orthorhombic BaCuGdSe₃(001) surface (#63) was studied in ML-r²SCAN+rVV10, where its surface energy equals 0.69 J/m2.

The (010) surface of La3Pt2Au3 (Cmcm) was studied in ML-r²SCAN, where its surface energy equals 0.81 J/m2.

rhombohedral La₃PaRb₃S₈(011̄2) surface (#166) was studied in ML-r²SCAN, where its surface energy equals 0.40 J/m2.

The (001) surface of Cs6SbTe5O11F7 (P1) was studied in ML-r²SCAN+rVV10, where its surface energy equals 0.26 J/m2.